Surrogate-model predictions

Ta occupying one Ga site next to substitutional Zn on the Ga site in wurtzite GaN was studied in ML-HSE06, where its E_B (neutral) equals 3.29 eV. Within estimated HSE06, the Cl_C-Sc_C complex in 3C-SiC [F-43m] is found to have a complex binding energy with E_F at mid-gap of 1.21 eV. Mg on B's site next to a vacancy of B in cubic BN was studied in ML-estimated HSE06, where its binding energy (positive if they attract) (between neutral defects) equals 2.29 eV. Substitutional In on the Hf sublattice next to an O vacancy in ferroelectric orthorhombic HfO2 was studied in estimated HSE06, where its binding energy of the neutral pair equals 4.03 eV. Mo replacing an Al atom next to a Li atom at an interstitial site in α-Al2O3 was studied in ML-predicted HSE06, where its binding energy (positive if they attract) (Mo_Al(+3) + Li_i(+1) → Mo_Al–Li_i(+4)) equals -1.07 eV. A complex of P at a site normally held by Al and an extra N atom between lattice sites at nearest-neighbour separation in wurtzite AlN was studied in surrogate HSE06, where its binding energy when E_F lies at the valence band's top equals -1.78 eV. Within estimated HSE06, the Au_Ge substitutional defect next to a single Al atom replacing Si in SiGe, ordered as zinc blende (the real alloy is random) is found to have a binding energy for E_F pinned at the valence band's top of 0.8 eV. Within surrogate HSE06, the nearest-neighbour pair of the Na_i defect and Sr substituting for Si in β-Si3N4 is found to have a binding energy (positive if they attract) (Sr_Si(-1) + Na_i(+1) → Sr_Si–Na_i(0)) of 1.28 eV. A Cr atom at an interstitial site beside substitutional Hf on the Sc sublattice in bixbyite Sc2O3 was studied in surrogate HSE06 (remark: shallow levels aren't counted), where its (+2/+1) level measured from the valence band maximum equals 3.79 eV. Te occupying one Ge site as a nearest neighbour of interstitial Fe in diamond-cubic Ge [Fd-3m] was studied in ML-estimated HSE06, where its energy released by the reaction Te_Ge(+2) + Fe_i(0) → Te_Ge–Fe_i(+2) equals 0.06 eV. Within estimated HSE06, C substituting for O next to Ta replacing a Hf atom in hafnon (HfSiO4) is found to have a binding energy with the Fermi level at mid-gap of 1.63 eV. The Al_Si-Pd_Si complex in silicon was studied in estimated HSE06, where its binding energy for Al_Si(-1) + Pd_Si(+1) → Al_Si–Pd_Si(0) equals 0.91 eV. Within surrogate r2SCAN, H on the Ru site paired with a Ru vacancy in Ru [P63/mmc] (hcp) is found to have a migration energy of 1.15 eV. Within ML-estimated HSE06, a complex of one Se atom in place of a host O atom and the Ta-on-Zr substitution at nearest-neighbour separation in monoclinic ZrO2 (remark: shallow levels aren't counted) is found to have a +5/+3 level below the conduction band minimum of 4.48 eV. Within ML-estimated HSE06, a Cl atom at an interstitial site paired with a N atom at an interstitial site in α-quartz GeO2 is found to have a pair binding energy (Cl_i(+1) + N_i(+1) → Cl_i–N_i(+2)) of 0.18 eV. Within ML-estimated HSE06, S on O's site next to interstitial Cr in HfZrO4 [Pc] (an ordered alloy) (remark: shallow levels aren't counted) is found to have a transition level above valence band (0/-1) of 4.9 eV.